Estimated by a model fitted to DFT

compound & functional & work per unit area to separate the interface into two free surfaces [J m-2] \\
\hline
BaNbO3(100)/CoPt(101) junction & ML-estimated r²SCAN+rVV10 & 2.35 \\